Machine-learning estimates, not calculations

estimated r2SCAN+rVV10 gives PtTe2(0001) (P-3m1) on Co2MnGa(111) (Fm-3m) a work of interfacial separation of 2.35 J m⁻².